A fitted model's guesses (not calculations)

Calculations on the (131) surface of Pb5SnSe6 in C2/m (from the bulk band edges) with ML-HSE06 yield an ionization potential of 4.2 eV. With ML-r2SCAN+rVV10 with HSE06 band edges, we obtain for the Cu$_{2}$O(110)/Ag$_{4}$SiO$_{4}$(111) heterojunction a valence offset (film less substrate) of 0.6 eV. With ML-r²SCAN, we obtain for TaVTi$_{2}$ in I4/mmm a predicted band gap of 0.0 eV. With ML-r2SCAN+rVV10 with HSE06 band edges, we obtain for TiAl(101) on La2SiO5(−101) (X1 oxyorthosilicate structure) an electron barrier of 2.0 eV. With ML-r2SCAN+rVV10, we obtain for LiPtPb$_{4}$ in I4/mcm a shear modulus of 17 GPa. Calculations on the (112) surface of MnZnTe2 in P-4m2 (from the bulk band edges) with ML-HSE06 yield an ionization potential of 5.9 eV. With ML-r²SCAN, we obtain for Sc$_{3}$Zr$_{4}$Tc$_{16}$Zn in P3m1 a bulk modulus of 217 GPa. With ML-HSE06, we obtain for NaCu$_{2}$AcF$_{8}$ in I422 a predicted band gap of 5.5 eV.